Machine-learning estimates, not calculations

compound & space group & system & method & remark & result \\
\hline
α-quartz silicon dioxide & P3_221 & defect pair of a Zn substitutional on Si and a C substitutional on O & ML-estimated HSE06 hybrid DFT & shallow levels aren't counted & acceptor ionization energy (0/-) 4.32 eV \\
tetragonal SrTiO3 & I4/mcm & Ca on Ti's site next to Sb on Sr's site & surrogate HSE06 hybrid DFT & shallow levels aren't counted & E(-/3-) - E_VBM 3.32 eV \\